Compound; Symmetry; Theory; Interconnect figure of merit ρλ [×10⁻¹⁶ Ω m²]
Al5Cu2Ge (aluminum copper germanide); Pbam, #55; ML-r2SCAN; 11.4
La-Ta-In compound LaTaIn3; Cmcm, #63; ML-r2SCAN; 25.1
Rh5As (rhodium arsenide); C2/m, #12; ML-r2SCAN; 9.4
La14OP6S7Te2Y2; Pmn21, #31; ML-r²SCAN+rVV10; 28.9
Zr-Fe-Ru compound Zr2FeRu; P4/mmm, #123; ML-r2SCAN; 18.8
IrPPt3; P4mm, #99; ML-r2SCAN; 10.1
Lu2HAuCl2; R3m; ML-r²SCAN+rVV10; 53.1
Ti2VMo2; C2/m; ML-r2SCAN; 9.7
Cr-Mn-Ni compound Cr2MnNi6; Fmmm, #69; ML-r2SCAN; 12.9
LaPt2Ga5; P-6m2; ML-r2SCAN; 15.5
BeNi6SbAs3; P-6m2; ML-r2SCAN; 13.8
BaSrNi2Ge2 (barium strontium nickel germanide); P-3m1, #164; ML-r2SCAN; 14.1